Surrogate-model predictions

Task: estimate the estimated r2SCAN+rVV10 result for Zr (0001) on top of CoGe₂ (201).
Answer: separation work 4.12 J/m^2

Task: estimate the estimated r2SCAN+rVV10 result for KSmS₂ (101̄4) on top of Xe (110).
Answer: separation work 0.14 J/m^2

Q: What does estimated r2SCAN+rVV10 give for Fm-3m K2Te(111) on Pm-3m BaSnO3(100)?
A: The separation work is 0.84 J/m^2.

Q: What does estimated r2SCAN+rVV10 give for NdZn (111) on top of Cu (110)?
A: The separation work is 2.76 J/m^2.

Q: What does estimated r2SCAN+rVV10 give for CoPt (100) on top of CsPbF₃ (100) (remark: this method failed a lab check: work of separation)?
A: The separation work is 0.87 J/m^2.

Task: estimate the estimated r2SCAN+rVV10 result for SiO₂ (100) (P4₃2₁2) on top of SrMg₂As₂ (0001).
Answer: separation work 2.71 J/m^2

Task: estimate the estimated r2SCAN+rVV10 result for Fd-3m HfMo2(110) on P63/mmc Ti2AlC(0001).
Answer: separation work 4.07 J/m^2

Task: estimate the estimated r2SCAN+rVV10 result for MgAg (111) on top of K₃Sb (0001) (remark: this method failed a lab check: work of separation).
Answer: separation work 0.84 J/m^2

Task: estimate the estimated r2SCAN+rVV10 result for VB₂ (101̄1) on top of Ta₄AlC₃ (0001).
Answer: separation work 4.75 J/m^2

Task: estimate the estimated r2SCAN+rVV10 result for MoC (101̄0) on top of Nb₂O₅ (100) (remark: this method failed a lab check: work of separation).
Answer: separation work 1.33 J/m^2

Task: estimate the estimated r2SCAN+rVV10 result for Mg (0001) on top of ScSb (100).
Answer: separation work 1.02 J/m^2

Q: What does estimated r2SCAN+rVV10 give for TiSi₂ (010) (Cmcm) on top of InTe (110)?
A: The separation work is 1.7 J/m^2.

Q: What does estimated r2SCAN+rVV10 give for P63/mmc BaAgP(10-12) on P212121 Ag2SiO3(011)?
A: The separation work is 2.12 J/m^2.

Task: estimate the estimated r2SCAN+rVV10 result for Ti₂C (110) on top of CrB (010).
Answer: separation work 4.86 J/m^2

Task: estimate the estimated r2SCAN+rVV10 result for CoSn₂ (100) on top of Cr₃C₂ (101).
Answer: separation work 2.53 J/m^2

Task: estimate the estimated r2SCAN+rVV10 result for fcc Co (111) on top of NaF (100) (remark: this method failed a lab check: work of separation).
Answer: separation work 0.38 J/m^2

Task: estimate the estimated r2SCAN+rVV10 result for Fm-3m Co2MnGa(100) on P4/nmm LaCuOSe(102) (remark: this method failed a lab check: work of separation).
Answer: separation work 1.94 J/m^2

Q: What does estimated r2SCAN+rVV10 give for Hf₃AlN (001) on top of AlInAs₂ (112) [zincblende (110)] (remark: this method failed a lab check: work of separation)?
A: The separation work is 2.08 J/m^2.

Q: What does estimated r2SCAN+rVV10 give for TaB (010) on top of YSi (010)?
A: The separation work is 2.85 J/m^2.

Q: What does estimated r2SCAN+rVV10 give for CoGa (110) on top of BiCuS₂ (100) (remark: this method failed a lab check: work of separation)?
A: The separation work is 1.4 J/m^2.

Task: estimate the estimated r2SCAN+rVV10 result for VIr₃ (100) on top of ThRh₃ (100).
Answer: separation work 6.08 J/m^2

Task: estimate the estimated r2SCAN+rVV10 result for P-6m2 MoC(11-20) on I41/amd YSi2(001).
Answer: separation work 3.48 J/m^2

Q: What does estimated r2SCAN+rVV10 give for ZrGe₂ (021) on top of Bi₂O₂Te (103) (remark: this method failed a lab check: work of separation)?
A: The separation work is 1.29 J/m^2.

Q: What does estimated r2SCAN+rVV10 give for NiB (111) on top of NiAl (110)?
A: The separation work is 3.36 J/m^2.